A fitted model's guesses for known or invented materials (not first-principles results):

With ML-DFT-r2SCAN, we obtain for a (10-10) slab of Sr2GeN (P63/mmc, No. 194) a surface energy of 0.51 J/m2. Calculations on a (10-11) slab of SrTiO3 (P63/mmc, No. 194) with ML-DFT-r2SCAN yield a surface energy of 1.18 J/m2.